| Compound | Symmetry | System | Functional | Remark | Result |
|---|---|---|---|---|---|
| MgAl9Ag7Sn2Ir | P4/nmm | - | ML-HSE06 | - | estimated band gap E_g 0.00 eV |
| tetragonal Ba2SeCl2 | #139 | calculated at 300 K | ML-r2SCAN+rVV10 | - | lattice thermal conductivity without isotope scattering 2.52 W m-1 K-1 |
| SrMo2O6 | P-1 | - | ML-r2SCAN | - | ΔE_f -2.45 eV atom⁻¹ |
| hexagonal Cu-In-Sn compound Cu2InSn2 | #194 | - | ML-r2SCAN | - | G 31.1 GPa |
| hexagonal Sc-Pd-Ag compound Sc10PdAg3 | #194 | - | ML-r2SCAN | - | unscreened plasma frequency 1.35 eV |
| amorphous SiN (atomic ratio Si:N = 76:24, mass density 2.583 g cm⁻³) | - | - | ML-r2SCAN+rVV10 | a learned potential made the glass | energy of formation -0.23 eV atom⁻¹ |
| tetragonal Mg-Cu-Ga compound MgCu2Ga | #123 | - | ML-r2SCAN | - | bulk modulus B 97 GPa |
| W (110) deposited on WO3 (−101) | - | - | ML-r2SCAN+rVV10 with HSE06 band edges | - | n-type Schottky barrier height -0.09 eV |
| monoclinic Mg-Ti-Al-In compound MgTi6Al9In2 | #4 | (1 0 0) slab | ML-r2SCAN | - | surface energy 1.41 J/m² |
| crystalline MoTiN2 on amorphous HfO2 | - | - | ML-r2SCAN | a learned potential made the glass | work of adhesion W_ad for rigid separation 1.99 J/m² |
| CaSeO3 | R3c | Ca and Se on each other's sites, charge: 0 | ML-r2SCAN+U | - | swap energy ΔE_swap for two nearby atoms 2.79 eV |
| Tb0.7Ba0.3O0.82N0.35 gate dielectric on 4H-SiC | - | - | ML-r2SCAN with hybrid band edges | a learned potential made the glass; this method failed a lab check; 4f levels left out | electron injection barrier -0.44 eV |